{"compound": "Ge0.96875Si0.03125/MgS heterostructure on a (001) GaAs substrate", "method": "ML-HSE06 + spin-orbit coupling", "remark": "this method failed a lab check", "band offset VBM(Si0.03125Ge0.96875) − VBM(MgS) [eV]": 2.54}
{"compound": "melt-quenched amorphous Si0.58Al0.42O1.15N0.43", "method": "ML-hybrid DFT (HSE06)", "remark": "a learned potential made the glass", "estimated bandgap with tail states [eV]": 4.62}